Surrogate-model predictions for real and hypothetical materials (not simulated directly)

Formula & Space group & Method & Result \\
\hline
Ba₄NiSb₃O₁₂ & Im-3m & ML-r²SCAN & transverse sound speed 3.4 km/s \\
AgCr2Sn2 & I4/mmm & ML-r²SCAN & reflectance (dip in reflectance) 51 % \\
HgMgO2 & Pna21 & ML-r²SCAN & widest phonon gap 74 cm-1 \\
Mg₇Co₂S₂ & Imm2 & ML-r²SCAN & lowest plasma frequency 1.1 eV \\
TlCu₂O₄ & I4₁/a & ML-r²SCAN & elastic constant (C44) 52 GPa \\
Nb₂GaC (0001) (P6₃/mmc) grown on SrV₂O₆ (001) (Pnma), coincidence cell 3 & - & ML-r2SCAN+rVV10 & interface dipole 0.3 eV \\
Ti₇Mn₃Ga₃Sb₃ & P-62m & ML-r²SCAN & hydrostatic bulk modulus 94 GPa \\
BaPb₄Se₅ & Cmmm & ML-r2SCAN+rVV10 shifted to the HSE06 gap & onset of direct absorption at 10 per μm 2.1 eV \\